Estimates, from a fitted model

Columns: ML-estimated fundamental gap [eV]; ML-estimated dielectric constant; ML-estimated melting point [K]
La4Fe0.5Cu0.5Sb2S10 1.18 24.1 1400
Zn2V2(SeI5)3 1.39 7.5 530
Ag0.4K0.6FH4O2 4.40 5.9 480
cobalt gallium oxide (Co2GaO4) 2.40 10.2 2100
cesium rubidium copper bromide (Cs0.9Rb0.1CuBr3) 1.70 8.0 740
Cs4Cd3I8Br2 3.42 7.7 700
Rb2Er2Te2S9 2.03 12.1 990
Na2Cu2GeS4 2.42 10.4 1100
ruthenium rhodium sulfide (Ru0.4Rh1.6S3) [Fd-3m, No. 227] 0.40 18.9 1500
Sb5ClO7 3.10 16.3 940
NbTlSe2O7 3.64 32.5 1000
Te0.38Se0.62 1.14 22.8 620
gallium cadmium copper oxide (GaCd0.04Cu0.96O2) 2.51 9.8 1700
Li2ZnCO4 [C2221, No. 20] 5.65 6.6 1200
magnesium cadmium antimonide (Mg0.02Cd0.98Sb) 0.53 28.1 730
silver iridium tin selenide (Ag2IrSnSe4) 0.79 12.8 1100
TlAsP2S6 2.31 14.1 720
CsAlGe3S8 3.27 8.7 1100
Ba3InS4I 3.23 12.3 1600
RbNaNb4Se4O19 3.53 28.6 1100
Pd4SeO3 0.61 15.6 1400
rubidium potassium palladium carbide (Rb0.4K1.6PdC2) 2.65 9.7 1100
FBr3 [P-1, No. 2] 2.24 4.86 260
Ir2Sn0.7Ge0.3Se5 0.88 16.2 1400